According to ML-r²SCAN, orthorhombic Zr2Mn2Al5Fe8Ge5 in Imm2 has a K_0 of 127 GPa.
According to ML-HSE, an Al interstitial (Al_i) in tetragonal LiAl3As2Te2 in P-4m2 (remark: further charges may be stable) has a transition level ε(+/0) measured from the VBM of 1.98 eV.
According to ML-r²SCAN+U, LiTiSi2O6 clinopyroxene in C2/c (at 300 K) has a κ_lat without phonon-isotope scattering of 5.7 W/(m K).
According to ML-r²SCAN+rVV10, Fm-3m Al(111) on P4/nmm LaSF(001) (remark: this method failed a lab check) has an ideal work of separation of 0.68 J/m².
At the ML-r²SCAN+rVV10 level, tetragonal sodium silver iodide NaAgI2 in P-42m shows a hole effective mass of 1.34 m₀.
According to ML-r²SCAN, monoclinic Sc17As3P7Ir2 in C2/m has an E_form of -1.34 eV atom⁻¹.
At the ML-r²SCAN+rVV10 level, a-Co31B38C31 (ρ = 3.231 g/cm³) (remark: a learned potential made the glass) shows a modulus of elasticity of 494 GPa.
According to ML-r²SCAN, the (110) surface plane of orthorhombic barium iron selenide BaFe2Se3 in Pmc21 has a DFT-r2SCAN adsorption energy of atomic oxygen of 0.48 eV.
According to an ML model of a learned potential, a-Si0.78Ta0.22O1.956N0.103 has a density of 3.32 g cm⁻³.
According to ML-r²SCAN with HSE06's shift, a-(GeO2)0.47(TiO2)0.3(SiO2)0.23 (remark: a learned potential made the glass; this method failed a lab check) has a predicted E_g (Tauc) of 4.80 eV.
According to ML-r²SCAN, the (100) surface plane of cubic potassium protactinium oxide KPaO3 in Pm-3m has an E_vac − E_VBM of 4.40 eV.
At the ML-r²SCAN level, tetragonal intermetallic Co15Ir4Pd6Rh in I4/mmm shows a predicted band gap of 0.00 eV.